A fitted model's guesses for materials that may not exist (not first-principles results)

ML-r²SCAN+U predicts that the (010) surface of SbMoF6 (space group P-1) (from the bulk band edges) has a VBM depth below vacuum of 6.48 eV.